Predictions of a model fitted to DFT for known or invented materials (not calculations).

ML-HSE06+SOC run on In0.5625Al0.4375As0.625P0.375/In0.25Al0.75As0.875Sb0.125 grown on In0.75Al0.25As(001) (remark: this method failed a lab check) finished: electron barrier from the first layer into the second = 0.24 eV